Surrogate-model predictions for known or invented materials.

| Crystal | Symmetry | System | Method | Isotopically pure lattice thermal conductivity [W/(m K)] |
|---|---|---|---|---|
| CdIrF6 | P-1 | at 300 K | ML-r²SCAN | 2.4 |
| AgZnInTe3 | Cm | at 300 K | ML-r2SCAN+rVV10 | 2.4 |